{"compound": "tetragonal Ga₆Cu₂NiPd", "space_group": "P4/nmm", "method": "ML-r²SCAN", "shear modulus [GPa]": 40.9}
{"compound": "rhombohedral Ni₂TiMo₂N₅", "space_group": "R3m", "method": "ML-r²SCAN", "shear modulus [GPa]": 138}